Predictions of a model fitted to DFT for real and hypothetical materials.

Compound	Space group	Method	Remark	Result
BaThV2O8	P-3m1	ML-DFT-r2SCAN	-	average linear thermal expansion coefficient at 300 K 5.2 ppm/K
Mg27Li9Si8Ge4	P6322	ML-DFT-r2SCAN	-	modulus of elasticity in shear 41.0 GPa
NiAs-type RhTe (10-10)/hexagonal GaS (0001) junction	-	ML-r2SCAN+rVV10	this method failed a lab check	ideal work of separation (W_sep) 0.26 J/m2
Gd2Te2Se	R-3m	ML-r2SCAN+U	without LO-TO splitting	ω_max(Γ) 171 cm-1